A fitted model's guesses for known or invented materials (not calculations).

When amorphous Ba0.6Zr0.4O1.4 on GaN is calculated with ML-r2SCAN with hybrid band edges (remark: a learned potential made the glass; this method failed a lab check), the electron barrier is 1.57 eV.